Note: every value here is a machine-learned estimate of the named method's result; none was calculated or measured. Some random noise has been added.

Surrogate r2SCAN+rVV10 impurity-modified work of separation for an interface holding F at 0.31 monolayer coverage between Pt(001) and SrMoO4(112) (scheelite type) (remark: this method failed a lab check: a work of adhesion's change between two substrates): 0.96 J/m^2.
Note that the surrogate DFT-r2SCAN segregation energy per atom (most stable interface position minus a position inside the semiconductor) for one P atom in place of a host Si atom at the interface that Si(111) forms with Hf5Ge3 (remark: an idealized interface) is about -1.18 eV.
The surrogate DFT-r2SCAN number for the segregation energy (energy change on moving the dopant from inside the semiconductor to its most stable interface site) of Bi on a host lattice site at the interface that SiGe(110) forms with Ti5Ge3 (remark: an idealized interface) is -0.8 eV.
Using surrogate r2SCAN+rVV10, we find that the interfacial work of separation (both surfaces relaxed, impurity retained by the one that binds it more strongly) for the TiN(001)/TiO2(100) (rutile structure) interface with a sheet density of 1.4e15 Si atoms per cm² (remark: this method failed a lab check: a work of adhesion's change between two substrates) is 1.0 J/m^2.
Surrogate DFT-HSE06 predicts the E_b (positive if bound) for neutral defects for interstitial B next to interstitial Ta in cubic BAs (F-43m) to be 1.2 eV.
We consider the complex formed when Fe at an interstitial site joins a dopant-vacancy complex of composition Te4V in silicon, for which the surrogate DFT-HSE06 sequential binding energy (energy with which the preformed neutral cluster holds one further neutral interstitial) is 0.6 eV.
For a system consisting of the Ir(111)/VN(001) (rock salt type) boundary decorated with Mn at a coverage of 0.64 ML (remark: not checked against measurements), the surrogate DFT-r2SCAN impurity-modified work of separation is 3.39 J/m^2.
Our surrogate DFT-HSE06 estimate of the binding energy (positive means attraction) for neutral defects for a vacancy of Ga next to As on Ga's site in zinc-blende GaSb (F-43m) is 1.0 eV.
The table lists the surrogate DFT-r2SCAN segregation energy per dopant atom for one Sn atom in place of a host Si atom at the SiGe(001) face beneath a layer of EuSi2 (remark: an idealized interface) as -0.3 eV.
For Pt3Sn(111) on V-terminated VB2(0001) (aluminium diboride type) with N at a coverage of 3/4 ML trapped beneath the film (remark: this method has passed no lab check, and failed one on pairs that react), the relaxed work of adhesion at the surrogate r2SCAN+rVV10 level of theory is about 1.5 J/m^2.
Applied to the (Re_Sc–Ga_Sc) defect complex in cubic Sc2O3 (Ia-3, #206), surrogate DFT-HSE06 gives the pairing energy (isolated defects minus complex) for neutral defects as about 0.3 eV.
Based on surrogate DFT-HSE06, the binding energy (positive if they attract) (between neutral defects) for Au in an interstitial position neighboring S in an interstitial position (Au_i–S_i) in o-HfO2 (Pca21) is estimated at 1.32 eV.
The table lists the surrogate DFT-HSE06 E_bind (neutral pair from neutral constituents, > 0 is attractive) for C on S's site next to interstitial Cr in zinc-blende ZnS (F-43m) as 5.5 eV.
